Predictions of a model fitted to DFT for real and hypothetical materials (not first-principles results).

When Ge₃Au₂Zn₄ (C2/m) is calculated with ML-DFT-r2SCAN, the unscreened plasma frequency is 5.74 eV.
We ran ML-r²SCAN+rVV10 with HSE06 band edges on CuAu(101) on LaAlO3(10−14) (rhombohedral perovskite structure) and found that its φ_Bn is 1.84 eV.
We ran ML-HSE06 with spin–orbit coupling on the GaAs₀.₄₃₇₅P₀.₄₃₇₅Sb₀.₁₂₅/AlₓGa₁₋ₓAs (x = 0.125) interface, coherently strained to (001)-oriented GaAs (remark: this method failed a lab check) and found that its barrier height for electrons going from GaAs₀.₄₃₇₅P₀.₄₃₇₅Sb₀.₁₂₅ to Al₀.₁₂₅Ga₀.₈₇₅As is -0.15 eV.
When amorphous TiSbSe (atomic ratio Ti:Sb:Se = 10:59:31) is calculated with ML-r²SCAN+rVV10 (remark: a learned potential made the glass), the volumetric mass density is 5.58 g/cc.